ML estimates (not simulated directly)

ML-HSE06 with spin–orbit coupling predicts that GaAs0.9375P0.0625/AlAs0.375P0.625 on GaAs(110) (remark: this method failed a lab check) has a barrier height for electrons going from GaAs0.9375P0.0625 to AlAs0.375P0.625 of -0.12 eV.

ML-HSE06 with spin–orbit coupling predicts that the In0.125Ga0.875Sb/GaAs0.1875Sb0.8125 heterojunction, pseudomorphic on InAs(001) (remark: this method failed a lab check) has a barrier height for electrons going from In0.125Ga0.875Sb to GaAs0.1875Sb0.8125 of -0.15 eV.

ML-HSE06 with spin–orbit coupling predicts that the InAs0.6875P0.3125/GaAs0.4375P0.5625 heterojunction, pseudomorphic on InP(001) (remark: this method failed a lab check) has a barrier height for electrons going from InAs0.6875P0.3125 to GaAs0.4375P0.5625 of 0.46 eV.

ML-HSE06 with spin–orbit coupling gives the GaSb/In0.6875Al0.3125As heterojunction, pseudomorphic on InP(001) (remark: this method failed a lab check) a barrier height for electrons going from GaSb to In0.6875Al0.3125As of -0.62 eV.

ML-HSE06 with spin–orbit coupling gives the Hg0.5625Zn0.4375S/InP heterojunction, pseudomorphic on GaAs(001) (remark: this method failed a lab check) a barrier height for electrons going from Hg0.5625Zn0.4375S to InP of 0.64 eV.

ML-HSE06 with spin–orbit coupling predicts that Al0.0625Ga0.9375As0.1875Sb0.8125/In0.75Al0.25As on GaSb(001) (remark: this method failed a lab check) has a barrier height for electrons going from Al0.0625Ga0.9375As0.1875Sb0.8125 to In0.75Al0.25As of -0.39 eV.

ML-HSE06 with spin–orbit coupling gives the Si0.75Ge0.25/Si0.15625Ge0.84375 heterojunction, pseudomorphic on Si(001) (remark: this method failed a lab check) a barrier height for electrons going from Si0.75Ge0.25 to Si0.15625Ge0.84375 of 0.24 eV.

ML-HSE06 with spin–orbit coupling gives the Al0.75Ga0.25Sb/AlSb heterojunction, pseudomorphic on InP(001) (remark: this method failed a lab check) a barrier height for electrons going from Al0.75Ga0.25Sb to AlSb of -0.06 eV.

ML-HSE06 with spin–orbit coupling predicts that In0.5Ga0.5As0.8125P0.1875/GaSb on InP(001) (remark: this method failed a lab check) has a barrier height for electrons going from In0.5Ga0.5As0.8125P0.1875 to GaSb of 0.76 eV.

ML-HSE06 with spin–orbit coupling predicts that the In0.125Ga0.875As0.1875Sb0.8125/Hg0.125Zn0.375Mg0.5Se heterojunction, pseudomorphic on GaSb(001) (remark: this method failed a lab check) has a barrier height for electrons going from In0.125Ga0.875As0.1875Sb0.8125 to Hg0.125Zn0.375Mg0.5Se of 0.11 eV.

ML-HSE06 with spin–orbit coupling gives the Si0.375Ge0.625/Si heterojunction, pseudomorphic on GaAs0.25P0.75(110) (remark: this method failed a lab check) a barrier height for electrons going from Si0.375Ge0.625 to Si of -0.22 eV.

ML-HSE06 with spin–orbit coupling gives the CdS/In0.8125Al0.1875As0.875Sb0.125 heterojunction, pseudomorphic on InP(001) (remark: this method failed a lab check) a barrier height for electrons going from CdS to In0.8125Al0.1875As0.875Sb0.125 of 0.03 eV.